formula  functional  remark  Young's modulus (Y) [GPa]
melt-quenched amorphous Si0.87B0.13O0.175N1.173  ML-r²SCAN+rVV10  a learned potential made the glass  234